| Compound | Symmetry | Functional | Remark | Result |
|---|---|---|---|---|
| C<sub>2</sub>MgNb<sub>6</sub>O<sub>22</sub>RbSb | No. 15 | ML-r2SCAN | - | elastic tensor component C<sub>12</sub> 47 GPa |
| Sc3Mo8 | I4/mmm | ML-r2SCAN | - | CIE 1976 lightness 81.2 |
| Ag<sub>5</sub>Cr<sub>8</sub>Cu<sub>12</sub>Ge<sub>15</sub>La<sub>10</sub> | No. 115 | ML-r2SCAN | - | optical absorption per unit volume of a small spherical particle in water between 700 and 1350 nm 4.80 μm²/μm³ |
| Nd4Eu5 | I4/mmm | ML-r2SCAN | 4f moments left out | degree of spin polarization of the current -8 % |
| AgS<sub>2</sub>Y<sub>3</sub> | No. 12 | ML-r2SCAN+rVV10 | - | daylight transmittance of a 10 nm film 47.3 % |
| Cr2NiN9 | P4/mmm | ML-r2SCAN | - | elastic tensor component C<sub>13</sub> 49 GPa |
| Ti6Cr5Mn | Immm | ML-r2SCAN | - | rms band velocity at the Fermi level 3.01 ×10⁵ m/s |
| CeDyMg<sub>4</sub>Ni<sub>4</sub> | No. 7 | ML-r2SCAN | - | unscreened Drude plasma energy 2.54 eV |